Formula  Space group  System  Functional  Remark  Transition level above valence band (+1/0) [eV]
SrBi2O4  I41/a  interstitial Bi  ML-HSE06 hybrid DFT  further charges may be stable  2.68
cubic AlN  No. 216  Al$_\text{N}$ center  ML-HSE06 hybrid DFT  further charges may be stable  3.64
tetragonal ThHfO$_4$  No. 88  O$_\text{i}$ center  ML-r²SCAN with HSE06 band edges  further charges may be stable  0.91
Sr2Sn  Pnma  Si on Sn's site  ML-HSE06 hybrid DFT  further charges may be stable  0.01
monoclinic Mg$_3$Zn$_2$CdSe$_4$S$_2$  No. 10  Au$_\text{Cd}$ center  ML-DD-RSH-CAM  further charges may be stable  0.92
tetragonal TiZrO$_4$  No. 109  Al$_\text{Zr}$ center  ML-HSE06 hybrid DFT  further charges may be stable  0.56
Bi2O3  P-421c  Zr on Bi's site  ML-HSE06 hybrid DFT  further charges may be stable  2.75
orthorhombic Mg$_3$WN$_4$  No. 26  Mg$_\text{N}$ center  ML-r²SCAN with HSE06 band edges  further charges may be stable  3.25
tetragonal AgMg$_2$InTe$_4$  No. 121  Al$_\text{Mg}$ center  ML-HSE06 hybrid DFT  further charges may be stable  2.01
cubic Mg$_2$C  No. 225  V$_\text{C}$ center  ML-DD-RSH-CAM  further charges may be stable  1.42
tetragonal K$_2$GaAlTe$_4$  No. 121  I$_\text{Te}$ center  ML-r²SCAN+rVV10 with HSE06 band edges  further charges may be stable  1.71
rhombohedral InGaO$_3$  No. 148  Sn$_\text{In}$ center  ML-HSE06 hybrid DFT  further charges may be stable  3.42
monoclinic GaAlO$_3$  No. 12  Cl$_\text{O}$ center  ML-r²SCAN with HSE06 band edges  further charges may be stable  4.91
tetragonal TeO$_2$  No. 92  F$_\text{Te}$ center  ML-HSE06 hybrid DFT  further charges may be stable  1.01
triclinic NbS$_3$  No. 2  As$_\text{S}$ center  ML-DD-RSH-CAM  further charges may be stable  0.50
Ca(OH)Br  P63mc  interstitial O  ML-HSE06 hybrid DFT  further charges may be stable  1.11
tetragonal HoAsO$_4$  No. 141  Zr$_\text{Ho}$ center  ML-r²SCAN with HSE06 band edges  further charges may be stable; 4f levels left out  4.65
monoclinic Ba$_6$Zn$_3$Sn$_2$O$_{11}$  No. 9  Ba$_\text{Zn}$ center  ML-DD-RSH-CAM  further charges may be stable  1.05
orthorhombic Ca$_2$BiVO$_6$  No. 36  Mo$_\text{V}$ center  ML-r²SCAN with HSE06 band edges  further charges may be stable  2.86
monoclinic Ba$_2$Bi$_2$O$_2$Se$_3$  No. 12  Se$_\text{O}$ center  ML-r²SCAN with HSE06 band edges  further charges may be stable  0.12
hexagonal Ba$_3$W$_2$S$_9$  No. 194  Se$_\text{S}$ center  ML-HSE06 hybrid DFT  further charges may be stable  0.14
CsCdP  P4/nmm  P vacancy  ML-DD-RSH-CAM  further charges may be stable  1.30
Ca2Pt3Se8  R-3m  Ti on Ca's site  ML-r²SCAN with HSE06 band edges  further charges may be stable  0.80
Ac2HgTe4  C2/m  Te vacancy  ML-DD-RSH-CAM  further charges may be stable  1.08